Machine-learning estimates, not calculations

| Crystal | Space group | Case | Functional | Remark | Result |
|---|---|---|---|---|---|
| theta-Al2O3 | - | P at an Al site next to a Co interstitial | estimated HSE06 | - | binding energy with the Fermi level at mid-gap -0.93 eV |
| wurtzite AlN | - | zirconium at an aluminum site beside an As_N substitution | ML-predicted HSE06 | - | binding energy (positive if they attract) (As_N(0) + Zr_Al(0) → As_N–Zr_Al(0)) 0.41 eV |
| monoclinic ZrO2 | P21/c | Ta on the Zr sublattice immediately neighbouring Al on the Zr sublattice | surrogate HSE06 | - | binding energy (positive if they attract) (between neutral defects) 4 eV |
| zinc-blende GaAs | F-43m | arsenic in place of one gallium atom paired with lithium at a gallium site | surrogate HSE06 | shallow levels aren't counted | 0/-1 charge-state transition energy above the VBM 1.06 eV |
| diamond cubic Si | - | N_i-Si_i pair | estimated HSE06 | - | binding energy, neutral complex from neutral partners 3.02 eV |
| alpha-quartz SiO2 | - | F_O-Be_i pair | ML-estimated HSE06 | shallow levels aren't counted | CBM-referenced depth of ε(+1/-1) 1.23 eV |
| SiC | P63mc | vacancy-mediated Cd_Si (V_Si partner), q = -1, 4H | ML-predicted r2SCAN | - | hopping barrier for long-range diffusion 3.59 eV |
| polar orthorhombic HfO2 | - | Nb substituting for Hf in the first coordination shell of W substituting for Hf | ML-predicted HSE06 | - | binding energy (attraction positive) for Nb_Hf(+1) + W_Hf(+1) → Nb_Hf–W_Hf(+2) 0.07 eV |
| anatase (TiO2) | - | As_O-Br_O complex | ML-HSE06 | - | complex binding energy, As_O(+1) + Br_O(+1) → As_O–Br_O(+2) 0.27 eV |
| La2O3 | P-3m1 | mobile interstitial Se carrying total charge -2, hexagonal | ML-estimated r2SCAN | - | migration energy 1.06 eV |
| wurtzite BeO | - | K_i interstitial beside Zn replacing a Be atom | estimated HSE06 | - | binding energy (positive if they attract) (between neutral defects) 1.41 eV |
| wurtzite GaN | P63mc | Na on the Ga site paired with Na at a Ga site | ML-predicted HSE06 | - | pair binding energy (Na_Ga(-1) + Na_Ga(-1) → Na_Ga–Na_Ga(-2)) 0.08 eV |